Surrogate-model predictions

crystal  space group  case  theory  remark  result
β-Si3N4  -  nearest-neighbor pair of an O_i interstitial and a Lu_Si substitution  ML-HSE06  shallow levels aren't counted  E(+1/0) − E_VBM 0.29 eV
baddeleyite (ZrO2)  -  1NN complex of Ta substituting for Zr with the Ti_Zr substitutional defect  estimated HSE06  -  binding energy (positive if they attract) (between neutral defects) 1.14 eV
Y2O3  Ia-3  Cl_O-V_O pair carrying total charge +1, bixbyite  ML-estimated r2SCAN  -  migration barrier 2.35 eV
theta-Al2O3  -  Sn substituting for Al beside Ag at an Al site  estimated HSE06  -  binding energy of the neutral pair 4.54 eV
TiO2  P42/mnm  Zr atom at an interstitial site in the +2 charge state, rutile  ML-HSE06  -  long-range migration barrier 1.77 eV
GeO2  -  diffusing As interstitials, q = +5, α-quartz  surrogate r2SCAN  -  activation energy for migration 1.52 eV
hexagonal GaN  -  Hf_Ga-Li_i complex  estimated HSE06  -  binding energy (Fermi level at the valence band's top) -0.39 eV
C  Fd-3m  Ga on C's site next to interstitial Ni  ML-predicted HSE06  shallow levels aren't counted  transition level below conduction band (+1/0) 4.39 eV
3C-SiC  -  vacancy-mediated Cd_C (V_C partner) in charge state -2  ML-predicted HSE06  -  migration energy 4.98 eV
Si2N2O  Cmc21  C on N's site next to S on O's site  ML-HSE06  shallow levels aren't counted  (+2/+1) level measured from the valence band maximum 0.32 eV
cuprite (Cu2O)  -  complex of substitutional Ta on the Cu sublattice and Y in place of one Cu atom  ML-predicted HSE06  -  association energy for Ta_Cu(+2) + Y_Cu(+1) → Ta_Cu–Y_Cu(+3) -0.77 eV
zinc-blende GaP  -  complex of Li on the Ga site and O on the P site  estimated HSE06  shallow levels aren't counted  thermodynamic 0/-1 level above the valence band 0.2 eV
romarchite (SnO)  -  extra H atom between lattice sites as a nearest neighbour of the Li_Sn substitutional defect  ML-estimated HSE06  -  pair binding energy at total charge 0 0.71 eV
cubic Sc2O3  -  1NN complex of a vacancy left by a missing O atom with the C interstitial  ML-HSE06  shallow levels aren't counted  ε(0/-1) above the valence band maximum 4.38 eV
monoclinic HfO2  P21/c  substitutional Se on the O site adjacent to Al substituting for Hf  surrogate HSE06  -  binding energy (positive if they attract) (Fermi level at mid-gap) 1.36 eV
Si-I  -  one Na atom in an interstitial position with Cl at an interstitial site as its nearest neighbour  ML-predicted HSE06  shallow levels aren't counted  transition level above valence band (+2/+1) 0.7 eV